Estimates from a network trained on simulations for materials that may not exist (not first-principles results).

rhombohedral W₂Ba₃O₉ in R3̄c, rhombohedral, point defect V_{Ba} (q = 0), Ba-rich by ML-r2SCAN meta-GGA => formation enthalpy 10.0 eV